Estimates, from a fitted model

For each compound: ML-estimated Young's modulus [GPa]; ML-estimated linear thermal expansion coefficient [10⁻⁶/K]; ML-estimated shear modulus [GPa]; ML-estimated bulk modulus B [GPa]; ML-estimated Debye temperature θ_D [K]
CLa3Pb = 90 8 38.2 62 222
Ca0.07Eu0.93 = 19 32 8.2 12.4 120
Sb2Te2WZn = 80 10 32.6 52 212
Fe2GeIr = 180 11 66 201 297
GeLi2Sr (Pmmn, #59) = 53 22 23.2 33.2 319
HfNbTaYZr0.96Ti0.04C5 = 390 7.4 163 221 556
Sc1.6Yb0.4Si2O7 = 210 3.5 74 167 627
NSTa = 160 7.5 62 114 326
CoP2Zr6 = 200 9 77 132 375
Cd3In2 = 27 30 9.8 46.7 138
Sc1.26Yb0.74Si2O7 = 200 4.0 71 160 582
GaHf3NNb = 250 7.7 99 183 321
AlC4NTi6 = 360 9 150 200 801
MgO5Ru2 = 170 7.3 63 171 487
Ni7SmY = 150 12 55 132 343
CrN0.5238C0.4462 = 420 10 172 288 750
CrNiRu = 300 10 115 226 485
LiPrSi = 90 13 40.6 59 348
BeIn = 90 20 34.4 74 306
BHfMn = 290 8 123 182 446
Ti0.72Nb0.28C = 490 8.0 205 260 869
GeO5Sr3 = 100 13 43.6 74 384
Ni4Sn1.8Sb10.2 = 110 13 40.5 83 236
Ga0.1Fe0.9Rh = 200 11 74 201 367
Ta0.9Zr0.1 = 170 6.8 63 180 248
CsKO = 23 29 8.5 24.6 161
CCr2Fe = 310 10 123 222 603
Co11ScSr = 150 12 56 125 363
VSi = 290 10 113 176 651
Cd9DyP7 = 77 13 29.8 68 250
Fe0.09Se0.91 = 28 25 10.7 18.9 164
La3Ti2 (P63/mmc) = 43 10 16.3 38.5 169